Machine-learning estimates, not calculations

With ML-predicted r2SCAN+rVV10, we obtain for perovskite LaLuO3(100) covered by trigonal Ag2F(10-10) (remark: this method failed a lab check: work of separation) a W_sep of 1.5 J m-2.
Calculations on hexagonal NiAs(10-11) covered by trigonal Co2AlSi2(0001) with ML-predicted r2SCAN+rVV10 yield a W_sep of 2.5 J m-2.